Within ML-DFT (r2SCAN), C45H27EuO6 in P1 is found to have an E_form of -0.1 eV/atom. Fe0.82Co0.13Hf0.05 glass was studied in ML-DFT (r2SCAN) (remark: a learned potential made the glass), where its formation energy E_f equals 0.1 eV/atom. AlAuCu2O4 in P-6m2 was studied in ML-hybrid DFT (HSE06), where its ε∞ equals 6.5. Within ML-r2SCAN+rVV10 with HSE06 band edges, the Sr-terminated SrHfO3(101) (orthorhombic perovskite type)–Ti(0001) interface is found to have a Schottky barrier Φn of 1.2 eV.